Estimates, from a fitted model

For each compound: ML-estimated bandgap [electron-volts]; ML-estimated dielectric constant
Cs2SnI5.9Br0.1 = 1.31, 8.2
KAlS2 = 4.48, 7.8
K0.15Ag1.85SO4 = 3.79, 10.2
CdS0.32Te0.68 [F-43m] = 1.51, 10.2
Cd0.2In2.4Na0.004Ag0.396Te4 = 0.70, 13.3
BaHg0.8Zn0.2GeSe4 = 2.41, 11.6
CsBaAlTe3 = 2.50, 8.9
Zn0.06Cd0.94Te [F-43m] = 1.55, 10.2
NaMg3GaSn3Se11 = 1.94, 10.3
Ga1.5Cu1.6S1.4 = 1.70, 13.4
CuInS0.58Se1.42 = 1.10, 12.3
RbBeAs = 1.61, 9.7
LiSc(GeSe3)2 = 1.74, 11.9
LiCuPO4 = 3.29, 7.4
Ru5Cl3ISO9 = 1.17, 8.5
Be2WSe0.94I0.06O7 = 4.39, 8.2
caesium metaphosphate (CsPO3) = 7.29, 6.5
Gd4Y6Mg3Ir3O24 = 1.21, 14.7
Ru3ZrO8 = 0.63, 24.3
yttrium oxyselenide (Y2O2Se) = 3.69, 13.0
PCSe = 2.56, 5.8
S0.6Te0.4 = 1.69, 16.7
beryllium selenate (BeSeO4) = 5.57, 5.1
BN0.96S0.04 = 5.53, 6.4